Estimated by a model fitted to DFT

beryllium(0001) in contact with N-terminated Ti3AlN(001) (antiperovskite type)
functional: ML-r2SCAN+rVV10
remark: this method has passed no lab check, and failed one on pairs that react
interfacial cleavage energy: 2.81 J/m^2

Pbcn W2C(010) on P21/m MoTe2(001)
functional: ML-r2SCAN+rVV10
work of separation (WoS): 1.66 J/m^2

hexagonal tantalum diboride (10-11)/B2 HoRh(111) junction
functional: ML-r2SCAN+rVV10
work of separation (WoS): 3.31 J/m^2

P63/mmc Pt2Si3(0001) on P-3m1 BaMg2As2(0001)
functional: ML-r2SCAN+rVV10
remark: this method failed a lab check: work of separation
work of separation (WoS): 1.53 J/m^2

C15 YPt2(100)/monoclinic Pd7Se2(001) junction
functional: ML-r2SCAN+rVV10
work of separation (WoS): 3.73 J/m^2

I4/mmm Na2HgO2(001) on Fm-3m Ar(100)
functional: ML-r2SCAN+rVV10
work of separation (WoS): 0.08 J/m^2

hexagonal NdGa2(0001)/hexagonal NbAu2(10-11) junction
functional: ML-r2SCAN+rVV10
work of separation (WoS): 3.06 J/m^2

lead(111) in contact with calcium carbonate (10−14) (calcite type)
functional: ML-r2SCAN+rVV10
remark: this method failed a lab check: a work of adhesion's change between two substrates
interfacial cleavage energy: 0.35 J/m^2